Machine-learning estimates, not calculations

Q: What does ML-HSE06 give for the complex formed by substitutional Sb on the C site and substitutional S on the C site in 4H-SiC?
A: The pairing energy (S_{C} (q = 0) + Sb_{C} (q = +1) → (S_{C}-Sb_{C}) (q = +1), positive = bound) is 0.05 eV.

Task: estimate the ML-predicted HSE06 result for the complex formed by a Cu interstitial defect and substitutional B on the Hf site in monoclinic HfO2 (P2_1/c, No. 14).
Answer: pairing energy (B_{Hf} (q = -1) + Cu_{i} (q = +1) → (B_{Hf}-Cu_{i}) (q = 0), positive = bound) 1.7 eV